Q: What does ML-r²SCAN+rVV10 give for the Ca(100)/Mg(0001) interface (remark: this method failed a lab check)?
A: The work of separation is 1.12 J/m².

Q: What does ML-r²SCAN+D3 give for a-Si$_{20}$As$_{50}$Sb$_{30}$ (at.%) (remark: a learned potential made the glass)?
A: The formation energy is 0.00 eV/atom.

Q: What does ML-r²SCAN+rVV10 give for amorphous Hf75Ti13La12 oxide (remark: a learned potential made the glass)?
A: The Young's modulus is 134 GPa.

Q: What does ML-r²SCAN+rVV10 give for amorphous 58.6SiO$_2$·30.9TiO$_2$·10.5B$_2$O$_3$ (remark: a learned potential made the glass)?
A: The density is 2.49 g/cm³.

Task: estimate the ML-GW (G0W0@r²SCAN) result for RbNbO$_3$ [Amm2].
Answer: predicted band gap 3.95 eV

Q: What does ML-r2SCAN give for crystalline Hf$_3$MoN$_4$ on an Al$_2$O$_3$ substrate, with 7 O/nm² at the interface (remark: a learned potential made the glass)?
A: The unrelaxed work of separation is 4.35 J/m².

Q: What does ML-r2SCAN give for Ca$_2$YMg$_5$ [I4/mmm]?
A: The bulk modulus is 32.6 GPa.

Q: What does ML-r2SCAN give for a V$_{N}$ (q = 0) center in Sc$_4$Ta$_7$Co$_2$N$_7$ [P$\bar{1}$] (in the nitrogen-rich limit)?
A: The formation energy is 3.56 eV.

Task: estimate the ML-r²SCAN+rVV10 result for the (0001) MgMoF$_8$ surface [P$\bar{3}$].
Answer: surface energy 0.17 J/m2

Q: What does ML-r2SCAN give for Mo2N [P21] (remark: without LO-TO splitting)?
A: The highest zone-center phonon frequency is 613 cm-1.

Q: What does ML-r²SCAN+rVV10 give for a-Sb$_{10}$Se$_{80}$S$_{10}$ (at.%) (remark: a learned potential made the glass)?
A: The formation energy is 0.05 eV/atom.

Task: estimate the ML-r2SCAN result for dilute-limit Ca incorporation in Zr [P6$_3$/mmc].
Answer: heat of solution from its element 1.10 eV

Q: What does ML-r2SCAN give for the Hf$_2$Ga/AlN(000$\bar{1}$) interface?
A: The interface energy is 1.47 J/m².

Task: estimate the ML-r2SCAN result for a-Ge$_{27}$Sb$_{15}$Te$_{58}$ (remark: a learned potential made the glass).
Answer: static dielectric constant 38.4

Task: estimate the ML-r²SCAN with HSE06 band edges result for a Si$_{Sc}$ center in MgSc$_2$ZrO$_6$ [R3] (remark: further charges may be stable).
Answer: transition level above valence band (+1/0) 5.23 eV

Q: What does ML-r²SCAN+rVV10 give for the Ir(111)/CoSi$_2$(110) interface (remark: this method failed a lab check)?
A: The work of separation is 4.69 J/m².